Crystal	Space group	Theory	λ at the reflectance dip [nm]
tetragonal Ba₂Sr₃La₅Mg₅Rh₁₀	I-4m2	ML-r2SCAN	492
tetragonal LaGaSi	I4₁md	ML-r2SCAN	469